A machine-learned model estimated all of the following values to approximate the stated functional; they are not calculations or measurements. Some random noise has been added.

If estimated HSE06 is used for the Ni interstitial paired with Sc at a site normally held by Al at nearest-neighbour distance in wurtzite AlN, the resulting binding energy (neutral pair relative to its separate neutral parts, positive if bound) is 0.5 eV.
Turning to an overlayer of RuAl(110) on MgAl2O4(001) (spinel structure) with 1.2e15 C atoms per square centimetre at the buried interface (remark: this method failed a lab check: a work of adhesion's change between two substrates), the estimated r2SCAN+rVV10 relaxed adhesion energy (work per area to split the interface, minimized over which surface keeps the impurity) amounts to 0.40 J/m².
The segregation energy (final minus initial energy as the dopant leaves the semiconductor interior for the best interface site) obtained with estimated r2SCAN for Bi substituting for Ge sitting between the LaGe (relaxed from COD 7222537) film and the Ge(110) surface (remark: an idealized interface) is about -1.7 eV.
Turning to a layer of Nb(110) on a substrate of B-type pentoxide-type Nb2O5(111) with a sheet density of 1.4e15 O atoms per cm² sandwiched between them (remark: not checked against measurements), the estimated r2SCAN interfacial work of separation amounts to about 1.1 J/m2.
Our estimated HSE06 estimate of the pair binding energy (energy of the isolated neutral defects minus that of the neutral pair) for Na at an interstitial site adjacent to the Se_Ge substitutional defect in SiGe, ordered as zinc blende (the real alloy is random) is about 0.5 eV.
The short answer is that the estimated HSE06 pair stabilization energy (energy saved by combining two neutral defects into a neutral complex) for As on the Ge sublattice adjacent to an interstitial Na atom in SiGe, ordered as zinc blende (the real alloy is random) is 0.5 eV.
